Surrogate-model predictions

* alpha-Al2O3 (R-3c), nearest-neighbor pair of tungsten in place of one aluminum atom and an In_Al substitution: ML-estimated HSE06 complex binding energy, In_Al(0) + W_Al(+2) → In_Al–W_Al(+2) 0.02 eV
* m-HfO2, La on Hf's site next to Na on Hf's site: surrogate HSE06 reaction energy gain for La_Hf(-1) + Na_Hf(0) → La_Hf–Na_Hf(-1) 0.88 eV
* silicon, interstitial O complexed with interstitial vanadium: ML-predicted HSE pairing energy for Oᵢ[0] + vanadiumᵢ[2+] ⇌ (Oᵢ-vanadiumᵢ)[2+] (energy cost of separating the pair) 0.58 eV
* cubic BN, complex of a single Si atom replacing B and the C-on-B substitution at nearest-neighbour separation: ML-predicted HSE06 pair binding energy for a Fermi level at mid-gap -0.78 eV